bismuth (space group #166), aluminum dissolved at low concentration
functional: ML-r²SCAN+rVV10
solution enthalpy referenced to the pure solute element: 0.83 eV

Ru (space group P63/mmc), dilute Ti solute
functional: ML-DFT-r2SCAN
solution enthalpy referenced to the pure solute element: -1.09 eV

titanium (space group #194), vanadium dissolved at low concentration
functional: ML-DFT-r2SCAN
solution enthalpy referenced to the pure solute element: 0.46 eV

molybdenum (space group #229), aluminum dissolved at low concentration
functional: ML-DFT-r2SCAN
solution enthalpy referenced to the pure solute element: -0.65 eV

Ca (space group Im-3m), dilute Zn solute
functional: ML-DFT-r2SCAN
solution enthalpy referenced to the pure solute element: 0.24 eV

rhenium (space group #194), calcium dissolved at low concentration
functional: ML-DFT-r2SCAN
solution enthalpy referenced to the pure solute element: 3.82 eV

cobalt (space group #229), silver dissolved at low concentration
functional: ML-DFT-r2SCAN
solution enthalpy referenced to the pure solute element: 1.80 eV